At the ML-r2SCAN level, Li3ScO3 (P-31m, trigonal) (at a temperature of 300 K) shows a median heat-carrier lifetime of 3.93 ps.